# Neural-network predictions for materials that may not exist (not calculations)

ML-r2SCAN gives Sr6ScAl(BO3)6 in C2/c (300 K) an isotopically pure lattice thermal conductivity of 2.70 W/(m K). ML-r2SCAN predicts that Ca2Ru7Sn8 in P42/m has a formation energy of -0.26 eV per atom. ML-r2SCAN+rVV10 with HSE06 band edges predicts that the rhombohedral LaAlO3 (10-14)/tetragonal Ca3BN3 (100) interface has a valence offset (film less substrate) of -3.54 eV. ML-r2SCAN predicts that a (0001) slab of FPt3 in P63/mmc has a surface energy of 0.51 J/m². ML-r2SCAN+rVV10 predicts that La2WO5(O2) in P21 has a hole mass of 7.9 m_e. ML-r2SCAN gives Na3LiHf2Se6 in C2/m an electron effective mass of 0.72 electron masses. ML-r2SCAN predicts that Sb4Cr2Ga5 in P3m1 has a shear modulus of 30.3 GPa. ML-r2SCAN gives a (2-1-13) slab of MoN12 in R-3 (from the bulk band edges) an ionization energy of 6.40 eV. ML-r2SCAN+rVV10 with HSE06 band edges gives I-42d SiO2(100) on C2/m MgV2O6(001) a valence offset (film less substrate) of -0.89 eV. ML-r2SCAN predicts that Ti2N/Si (110), with B segregated at the interface has an interface energy of 0.94 J/m². ML-r2SCAN gives a neutral Hg vacancy (VHg) in Mg2BeHgS4 in I-42m (mercury-rich environment) a formation energy of 3.33 eV. ML-r2SCAN predicts that CsNi2As2 in C2/m (remark: without LO-TO splitting) has a highest zone-center phonon of 303 cm⁻¹. ML-r2SCAN+rVV10 with HSE06 band edges gives the hexagonal Ta2AlC (0001)/cubic BeS (100) contact (remark: this method failed a lab check) an electron barrier of 1.53 eV. ML-HSE06 gives Hg4MnAl2Te8 in I-4m2 an electronic permittivity of 8.7. ML-r2SCAN predicts that DyHf12Ga3N8 in P-6m2 has a shear modulus of 127 GPa. an ML model of a dielectric-dependent hybrid with spin–orbit coupling predicts that the β-Al0.75In0.25GaO3/β-Al1.25Ga0.75O3 heterojunction grown on β-Al1.5In0.5O3(001) (remark: this method failed a lab check) has a hole barrier from the first layer into the second of 0.17 eV. ML-r2SCAN gives LiSeH·H2O in C2/m (remark: without LO-TO splitting) a highest zone-center phonon of 3654 cm⁻¹. ML-r2SCAN predicts that a dilute Cr solute in Nb in Im-3m has a heat of solution from its element of 0.41 eV. an ML model of a dielectric-dependent hybrid with spin–orbit coupling gives the SrHf0.5Ti0.5O3/SrSnO3 heterojunction grown on PrScO3(001) (remark: this method failed a lab check) an electron barrier from the first layer into the second of -0.83 eV. ML-r2SCAN+rVV10 gives Ca4PBr5 in P21/m a formation energy of -2.14 eV per atom. ML-r2SCAN with HSE06 band edges predicts that VSi2/O-terminated diamond (100) (remark: this method failed a lab check) has an electron barrier of 3.08 eV. ML-r2SCAN gives a-HfO2 with a Mn3Pt metal gate, with 2 interfacial O atoms per nm² (remark: a learned potential made the glass; this method failed a lab check) an effective work function of 4.45 eV. ML-HSE06 with spin–orbit coupling predicts that the In0.375Ga0.625As0.3125P0.6875/In0.5625Ga0.4375P heterojunction grown on GaAs(001) (remark: this method failed a lab check) has an electron barrier from the first layer into the second of 0.06 eV. ML-r2SCAN+D4 predicts that Sc2TeS2 in Pnma has a bulk modulus of 61 GPa.